Within ML-r2SCAN+rVV10, Fm-3m NaCl(100) on I-42d AgInS2(103) (remark: this method failed a lab check) is found to have a work of interfacial separation of 0.26 J m-2.
a hexagonal WC(11-20)/tetragonal Ti5Si4(100) stack was studied in ML-r2SCAN+rVV10 (remark: this method failed a lab check), where its work of interfacial separation equals 4.37 J m-2.
R-3m NaInSe2(10-14) on F-43m CdSe(110) was studied in ML-r2SCAN+rVV10 (remark: this method failed a lab check), where its work of interfacial separation equals 0.46 J m-2.
Within ML-r2SCAN+rVV10, a hexagonal Ti(10-11)/orthorhombic GeS(001) stack (remark: this method failed a lab check) is found to have a work of interfacial separation of 3.24 J m-2.
a tetragonal MgF2(110)/tetragonal ZrO2(001) stack was studied in ML-r2SCAN+rVV10 (remark: this method failed a lab check), where its work of interfacial separation equals 1.06 J m-2.
a cubic KCl(100)/orthorhombic SrRuO3(010) stack was studied in ML-r2SCAN+rVV10 (remark: this method failed a lab check), where its work of interfacial separation equals 1.04 J m-2.
Within ML-r2SCAN+rVV10, a cubic TiRu(111)/rhombohedral GeTe(11-20) stack (remark: this method failed a lab check) is found to have a work of interfacial separation of 3.23 J m-2.
a hexagonal AcCl3(10-10)/hexagonal CdS(11-20) stack was studied in ML-r2SCAN+rVV10 (remark: this method failed a lab check), where its work of interfacial separation equals 0.35 J m-2.
Within ML-r2SCAN+rVV10, a cubic CoSi2(111)/monoclinic TaSe3(10-1) stack (remark: this method failed a lab check) is found to have a work of interfacial separation of 0.55 J m-2.
Within ML-r2SCAN+rVV10, a cubic PbTe(100)/rhombohedral TlBiTe2(10-14) stack (remark: this method failed a lab check) is found to have a work of interfacial separation of 0.55 J m-2.
Fm-3m Al(100) on I-42d AgGaS2(101) was studied in ML-r2SCAN+rVV10 (remark: this method failed a lab check), where its work of interfacial separation equals 1.10 J m-2.
Within ML-r2SCAN+rVV10, a tetragonal SrZnF4(101)/tetragonal NbRu(101) stack (remark: this method failed a lab check) is found to have a work of interfacial separation of 1.94 J m-2.